Neural-network predictions for materials that may not exist:

Task: estimate the ML-DFT-HSE06 result for monoclinic ordered NiSb0.5As0.5 [P21/m].
Answer: predicted bandgap energy 0.00 eV

Q: What does ML-DFT-HSE06 give for monoclinic SrAlGeN3 [Cc]?
A: The predicted bandgap energy is 4.16 eV.

Task: estimate the ML-DFT-HSE06 result for tetragonal CaAg6Sn2Ge3S12 [P-42m].
Answer: predicted bandgap energy 1.63 eV

Q: What does ML-G0W0 with spin-orbit coupling give for tetragonal KGa2AsTe2 [P-4m2]?
A: The predicted bandgap energy is 1.16 eV.

Task: estimate the ML-DFT-HSE06 result for trigonal K2Ti(SbO4)2 [P-3].
Answer: predicted bandgap energy 4.65 eV

Task: estimate the ML-DFT-HSE06 result for orthorhombic W3Se5S [Cmc21].
Answer: predicted bandgap energy 1.46 eV

Q: What does ML-DFT-HSE06 give for trigonal CaMgAl4C4 [P-3m1]?
A: The predicted bandgap energy is 1.77 eV.

Q: What does ML-GW (G0W0 from r²SCAN) give for orthorhombic ordered Ge11Se3.5S10.5 [Amm2]?
A: The predicted bandgap energy is 1.50 eV.

Q: What does ML-DFT-HSE06 give for NaLiS3 [P-1]?
A: The predicted bandgap energy is 2.47 eV.

Q: What does ML-DFT-HSE06 give for Mg14CrVO16 [P4/mmm]?
A: The predicted bandgap energy is 2.12 eV.

Q: What does ML-DFT-HSE06 give for tetragonal Nb2FeCu2SnS5 [P-42m]?
A: The predicted bandgap energy is 0.49 eV.

Task: estimate the ML-DFT-HSE06 result for monoclinic Cu2V3(P5SO20)(PO4) [Cm].
Answer: predicted bandgap energy 2.02 eV